These calculated values have been blurred a little, so none is exact

When the -3 state of In-site B with an adjacent In vacancy in In2O3 (Ia-3) (bixbyite) is calculated with approximate HSE06, the migration enthalpy (in all three dimensions) is 1.82 eV. We ran approximate r2SCAN on In_int in the +1 charge state in fluorite CaF2 (remark: r2SCAN's barrier changed by -0.34 eV from the smaller supercell to the larger, so it may not be converged in the cell's size) and found that its migration barrier (in all three dimensions) is 1.75 eV. When a single Se atom replacing Si immediately neighbouring an empty Si lattice site in silicon is calculated with approximate HSE06 (remark: at or just beyond a band edge in HSE06), the energy of the +2/+1 transition below the conduction band bottom is 1.46 eV. When magnesium on the boron site paired with the boron vacancy in cubic BN is calculated with approximate HSE06 (remark: Mg_B–v_B(-4) may not be converged; Mg_B–v_B can rearrange into a lower defect; v_B(-3) may not be converged), the binding energy when E_F lies at the conduction band's bottom is -1.85 eV.